Calculated results with some random noise added

approximate HSE run on ferroelectric orthorhombic hafnia, C–Zr defect pair (C(O)–Zr(Hf)) finished: (+/2−) thermodynamic transition level above the valence band edge = 3.45 eV
approximate HSE run on β-gallium(III) oxide (space group C2/m, No. 12), Mg–S defect pair (Mg(Ga)–S(O)) (remark: Mg_Ga–S_O(+5) has rearranged away from the named sites; Mg_Ga–S_O(+5) may not be converged) finished: (5+/3+) thermodynamic transition level above the valence band edge = 1.07 eV